These calculated values have been blurred a little, so none is exact.

We consider a hydrogen–zirconium defect pair (H_i–Zr_Sc) in cubic Sc2O3 (Ia-3), for which the approximate HSE06 pairing energy (positive if bound) for neutral pair from neutral constituents is about 3.4 eV.
The energy per unit area to separate the interface into unrelaxed slabs that approximate r2SCAN+rVV10 assigns to 1L germanium selenide in contact with titanium ditelluride is about 0.09 J m⁻².
Q: What is the approximate r2SCAN with HSE06 band edges p-type Schottky barrier for the erbium bismuthide–InGaP2(110) interface (remark: this method failed its lab check; 4f levels left out)? A: 1.1 eV.
Method: approximate r2SCAN+rVV10; property: energy per unit area to separate the interface into unrelaxed slabs; structure: 1L hafnium diselenide in contact with nickel(100); value: 1.24 J m⁻².
Within approximate r2SCAN+rVV10, the work of separation for hexagonal molybdenum phosphide (10-10) on tetragonal iron(II) fluoride (001) (remark: this method failed a lab check: work of separation) comes to about 1.2 J m⁻².
At the approximate r2SCAN+rVV10 with HSE06 band edges level, the conduction band step from Sb2Te3 to arsenene for the arsenene/antimony telluride vdW heterojunction is 1.25 eV.
In the case of the interface of Ba0.5Pb0.5SnO3 with Ba0.5Pb0.5ZrO3, (001) orientation, at the in-plane lattice constant of Ba0.5Pb0.5SnO3 (remark: this method failed a lab check: barrier for electrons), the conduction band step from Ba0.5Pb0.5SnO3 to Ba0.5Pb0.5ZrO3 from approximate dielectric-dependent hybrid + spin-orbit coupling is about 1.8 eV.
For a hydrogen–oxygen defect pair (H_i–O_P) in InP (remark: O_P–H_i(0) has rearranged away from the named sites), approximate r2SCAN gives the metastable ε(1+/0) − Ev as 0.21 eV.
With exchange and correlation described by approximate HSE06 + spin-orbit coupling, the valence band step from Zn0.9375Cd0.0625Se to Ge for the interface of germanium with Zn0.9375Cd0.0625Se, (110) orientation, at the in-plane lattice constant of Al0.1875Ga0.8125As is 1.6 eV.
The value we adopt for the approximate HSE06 energy barrier for migration along [0 0 1] of Sb_i diffusion in β-Ga2O3 (net charge +5) (remark: r2SCAN's barrier changed by +0.42 eV from the smaller supercell to the larger, so it may not be converged in the cell's size; In r2SCAN a form with the displaced host atom further from the guest, or the host further rearranged, lies up to 0.7 eV below the lowest compact form; The r2SCAN search in 90 sites also met a path whose top is at only about 1.3 eV) is 1.7 eV.
Q: What is the approximate HSE06 pairing energy (positive if bound) for EF at midgap for a germanium–germanium defect pair (Ge_Al–Ge_Al) in α-Al2O3 (R-3c)? A: -0.76 eV.
[approximate r2SCAN] The segregation energy at the most favourable site for Te in Pt at 450 K is -1.5 eV.
The short answer is that the approximate r2SCAN metastable ε(1−/2−) − Ev for a magnesium–arsenic defect pair (Mg_Si–As_Si) in alpha-quartz SiO2 (P3_221) is about 5.4 eV.
